Predictions of a model fitted to DFT (not simulated directly):

| Crystal | Space group | Case | Functional | Remark | Result |
|---|---|---|---|---|---|
| YTc4Ni2 | P42/mnm | (110) surface | ML-BEEF-vdW, on RPBE's structures | - | E_ads(N) from BEEF-vdW -1.31 eV |
| Mo7HfS16 | Cm, no. 8 | - | ML-HSE06 | - | predicted E_gap 0.77 eV |
| Te in Mo at 400 K | - | - | ML-r2SCAN | - | grain boundary segregation free energy -1.39 eV |
| ordered Zr0.75Ti0.25O2 | P1, no. 1 | at 300 K | ML-r2SCAN | - | κ_lat without phonon-isotope scattering 4.6 W m-1 K-1 |
| CrZrGe2 | Pbam, no. 55 | neutral point defect V_Cr, Cr-rich | ML-r2SCAN | - | E_f 1.03 eV |
| Ga9In6Si15N17O26 | Pmma, no. 51 | - | ML-HSE06 | - | heat of formation -1.72 eV atom⁻¹ |
| ordered Cd9In4Te1.5Se11S2.5 | P2_1, no. 4 | - | ML-HSE06 with spin-orbit coupling | - | predicted E_gap 1.35 eV |
| Mg9Nb2H2O15 | P1 | - | ML-r2SCAN | without LO-TO splitting | highest phonon wavenumber at q = 0 (without LO–TO splitting) 2702 1/cm |
| monolayer phosphorene on TiN(100) | - | - | ML-r2SCAN+rVV10 | - | unrelaxed W_sep 0.93 J/m² |
| AgCu4GaY21La3 | P-3m1, no. 164 | - | ML-r2SCAN | - | predicted E_gap 0.00 eV |
| amorphous Al50Ge36Ti14 oxide | - | - | ML-r2SCAN+rVV10 | a learned potential made the glass | Young's modulus 112 GPa |
| GaN channel with a Ga2Ni2O5 dielectric | - | - | ML-r2SCAN with hybrid band edges | a learned potential made the glass; this method failed a lab check | CBO (Ga2Ni2O5 relative to GaN) 0.52 eV |
| amorphous 51MgO·38HfO2·11SiO2 | - | - | ML-r2SCAN+rVV10 | a learned potential made the glass | formation energy -3.30 eV atom⁻¹ |
| monolayer MoSe2 on Pd(110) | - | - | ML-r2SCAN+rVV10 with HSE06 band edges | this method failed a lab check | n-type Schottky barrier height 0.97 eV |
| In3CuSr4(111) surface | Pmm2, no. 25 | - | ML-r2SCAN | - | E_ads(N) from r2SCAN -0.64 eV |
| AlBiO3 | R3c | - | ML-r2SCANh | - | static dielectric constant κ 44.2 |
| Ti4Pd2Se9S3 | R-3 | - | ML-r2SCAN+rVV10 | - | plasma frequency 1.39 eV |
| Li2S | Cmcm, no. 63 | - | ML-r2SCAN+rVV10 | - | static dielectric constant κ 8.8 |
| InAsS4(001) surface | P2_1, no. 4 | - | ML-r2SCAN+rVV10 | - | IP 6.57 eV |
| CuTa3O8 | Ibam | at 300 K | ML-r2SCAN | - | κ_lat without phonon-isotope scattering 2.54 W m-1 K-1 |
| InCs3P2 | P3_212, no. 153 | - | ML-GW (G₀W₀@r2SCAN) | - | predicted E_gap 1.83 eV |
| Cu5Li6Ba2SbTe9 | P-6m2, no. 187 | - | ML-HSE06 | - | predicted E_gap 0.17 eV |
| amorphous Ta96Ca4 oxide | - | - | ML-r2SCAN+rVV10 | a learned potential made the glass | dens. 7.39 g/cc |
| Ga2Ge2O7 | P2_1/c, no. 14 | - | ML-r2SCAN+rVV10 | - | electron effective mass 0.32 m0 |